Estimates, from a fitted model

For each compound: ML-estimated high-frequency permittivity; ML-estimated shear modulus [GPa]; ML-estimated Debye temperature Θ_D [kelvins]; ML-estimated volume per atom [Å³ per atom]; ML-estimated incompressibility [GPa]
LaCdGaO4 4.04 47.2 380 13.91 130
MgSc2O4 3.60 79 680 11.70 170
K9YSb4 6.1 8.2 180 39.4 17
ZrS0.34Se1.66 9.5 24.5 230 24.6 37
Cs0.8Rb0.2Cl 2.57 9.3 170 35.6 18
Er2FeSe4 7.0 25.2 220 25.1 64
FeSb2O5Br 4.02 33.2 310 15.47 68
Ge2Bi2Te4S 29.4 20.2 170 28.8 40